Throughout this document, values are a machine-learned model's estimates of what the named functional would produce, not calculations or measurements. Some random noise has been added.

With estimated r2SCAN, the segregation energy (best interface site versus semiconductor bulk, negative values favour pile-up) for substitutional Se in the interfacial region of Ru2Si/SiGe(110) (remark: an idealized interface) is -2.0 eV.
The estimated HSE06 result for the pairwise binding energy of the first-neighbour pair formed by a vacancy left by a missing Ga atom and one O atom in an interstitial position in In0.5Ga0.5As, with In and Ga in alternate (001) planes (the real alloy is mostly random) (remark: all defects neutral) is 1.3 eV.
In this work, the defect-pair binding energy (all species neutral, positive for attraction) for one N atom in an interstitial position immediately neighbouring Br on the Sb sublattice in GaSb (F-43m) at the estimated HSE06 level is about 1.56 eV.
Going by estimated r2SCAN, the segregation energy per dopant atom for an interstitial H atom sitting between the TiPt3 film and the Si(001) surface (remark: an idealized interface) should be -0.55 eV.
